Surrogate-model predictions

Within ML-HSE06, the K_i-Mn_i pair in m-HfO2 is found to have a complex binding energy, K_i(+1) + Mn_i(+2) → K_i–Mn_i(+3) of -0.29 eV.